Surrogate-model predictions

{"formula": "AuSn4 (001) [Ccce]/Ru5Si3 (010) [Pbam]", "xc": "surrogate r2SCAN+rVV10", "work of separation [J m-2]": 2.3}
{"formula": "Fd-3m Ge(100) on P4/nmm SmSF(001)", "xc": "surrogate r2SCAN+rVV10", "work of separation [J m-2]": 0.9}
{"formula": "ruthenium (0001) [P63/mmc]/TmTl (111) [Pm-3m]", "xc": "surrogate r2SCAN+rVV10", "work of separation [J m-2]": 3.1}
{"formula": "hafnium diboride (10-11) [P6/mmm]/Pt3Si (10-1) [C2/m]", "xc": "surrogate r2SCAN+rVV10", "work of separation [J m-2]": 3.7}
{"formula": "Pt2Ge (10-11) [P-62m]/silver aluminum sulfide (101) [I-42d]", "xc": "surrogate r2SCAN+rVV10", "remark": "this method failed a lab check: work of separation", "work of separation [J m-2]": 1.3}
{"formula": "potassium fluoride (100) [Fm-3m]/Ba3In2O6 (001) [I4/mmm]", "xc": "surrogate r2SCAN+rVV10", "work of separation [J m-2]": 0.4}
{"formula": "zirconium tritelluride (001) [P21/m]/molybdenum monoboride (001) [I41/amd]", "xc": "surrogate r2SCAN+rVV10", "work of separation [J m-2]": 1}
{"formula": "TmAu (110) [Pm-3m]/Ru4Si3 (010) [Pnma]", "xc": "surrogate r2SCAN+rVV10", "work of separation [J m-2]": 3.3}
{"formula": "V3Sb (111) [Pm-3n]/hafnium oxide (101) [P42/nmc]", "xc": "surrogate r2SCAN+rVV10", "remark": "this method failed a lab check: work of separation", "work of separation [J m-2]": 2.1}
{"formula": "P6/mmm YCu5(10-10) on Im-3m Fe(100)", "xc": "surrogate r2SCAN+rVV10", "work of separation [J m-2]": 2.9}
{"formula": "Ti2InN (10-10) [P63/mmc]/HoRh (100) [Pm-3m]", "xc": "surrogate r2SCAN+rVV10", "work of separation [J m-2]": 2.9}
{"formula": "nickel monoaluminide (110) [Pm-3m]/lead (111) [Fm-3m]", "xc": "surrogate r2SCAN+rVV10", "work of separation [J m-2]": 1.7}
{"formula": "Pd20Te7 (11-20) [R-3]/zirconium monogermanide (001) [Pnma]", "xc": "surrogate r2SCAN+rVV10", "work of separation [J m-2]": 2.7}
{"formula": "nickel (001) coating on disilicon dinitride oxide (110) (sinoite structure)", "xc": "surrogate r2SCAN+rVV10", "remark": "this method failed its lab check", "work of separation [J m-2]": 2.3}
{"formula": "Ti6Ge5 (011) [Ibam]/La2GeI2 (0001) [R-3m]", "xc": "surrogate r2SCAN+rVV10", "remark": "this method failed a lab check: work of separation", "work of separation [J m-2]": 0.6}
{"formula": "antimony trisulfide (100) [Pnma]/cadmium tin phosphide (100) [I-42d]", "xc": "surrogate r2SCAN+rVV10", "work of separation [J m-2]": 0.5}
{"formula": "zinc (0001) coating on magnesium oxide (001) (rock salt structure)", "xc": "surrogate r2SCAN+rVV10", "remark": "this method failed a lab check: a work of adhesion's change between two substrates", "work of separation [J m-2]": 0.5}
{"formula": "Fd-3m ZrMo2(110) on R-3c TeO3(01-12)", "xc": "surrogate r2SCAN+rVV10", "remark": "this method failed a lab check: work of separation", "work of separation [J m-2]": 8.2}
{"formula": "AlTi4N3 (0001) [P63/mmc]/strontium (10-11) [P63/mmc]", "xc": "surrogate r2SCAN+rVV10", "work of separation [J m-2]": 2}
{"formula": "TiW (110) [Fd-3m] [bcc (110)]/Co2MnAl (110) [Fm-3m]", "xc": "surrogate r2SCAN+rVV10", "work of separation [J m-2]": 4.7}
{"formula": "CuPd (110) coating on magnesium titanate (10−14) (ilmenite structure)", "xc": "surrogate r2SCAN+rVV10", "remark": "this method failed a lab check: a work of adhesion's change between two substrates", "work of separation [J m-2]": 1.1}
{"formula": "strontium (001) coating on lanthanum indate (100) (orthorhombic perovskite structure)", "xc": "surrogate r2SCAN+rVV10", "remark": "this method failed a lab check: a work of adhesion's change between two substrates", "work of separation [J m-2]": 1.8}
{"formula": "chromium (110) [Im-3m]/Ti2InN (0001) [P63/mmc]", "xc": "surrogate r2SCAN+rVV10", "work of separation [J m-2]": 4.3}
{"formula": "potassium iodide (110) [Fm-3m]/barium magnesium fluoride (010) [Cmc21]", "xc": "surrogate r2SCAN+rVV10", "work of separation [J m-2]": 0.4}
{"formula": "niobium monoxide (100) [Pm-3m]/molybdenum ditelluride (0001) [P63/mmc]", "xc": "surrogate r2SCAN+rVV10", "remark": "this method failed a lab check: work of separation", "work of separation [J m-2]": 1.3}
{"formula": "Im-3m Ta(110) on Imm2 Cu2GeTe3(121)", "xc": "surrogate r2SCAN+rVV10", "work of separation [J m-2]": 2.8}
{"formula": "Cmcm NbB(010) on Im-3m Mo(110)", "xc": "surrogate r2SCAN+rVV10", "work of separation [J m-2]": 4.9}
{"formula": "copper dialuminide (211) [I4/mcm]/MgAg (110) [Pm-3m]", "xc": "surrogate r2SCAN+rVV10", "work of separation [J m-2]": 2.1}
{"formula": "ytterbium (111) [Fm-3m]/silica (101) [P41212]", "xc": "surrogate r2SCAN+rVV10", "remark": "this method failed a lab check: work of separation", "work of separation [J m-2]": 2.9}
{"formula": "strontium sulfide (100) [Fm-3m]/silicon nitride (10-10) [P63/m]", "xc": "surrogate r2SCAN+rVV10", "work of separation [J m-2]": 1.4}
{"formula": "zirconium (0001) [P63/mmc]/RbSmO2 (0001) [R-3m]", "xc": "surrogate r2SCAN+rVV10", "remark": "this method failed a lab check: work of separation", "work of separation [J m-2]": 0.4}
{"formula": "palladium silicide (10-10) [P-62m]/Y4C5 (100) [Pbam]", "xc": "surrogate r2SCAN+rVV10", "work of separation [J m-2]": 2}